Predictions of a model fitted to DFT (not first-principles results).

crystal; theory; remark; result
β-Al0.75In0.5Ga0.75O3–β-(AlxGa1−x)2O3 (x = 0.125) heterointerface (substrate: β-AlGaO3(010)); an ML model of a dielectric-dependent hybrid+SOC; this method failed a lab check; valence-band edge of β-Al0.75In0.5Ga0.75O3 above that of β-Al0.25Ga1.75O3 0.09 eV
LaScO3/BaZr0.75Hf0.25O3 on BaZr0.5Sn0.5O3(001); an ML model of a dielectric-dependent hybrid+SOC; this method failed a lab check; valence-band edge of LaScO3 above that of BaZr0.75Hf0.25O3 0.32 eV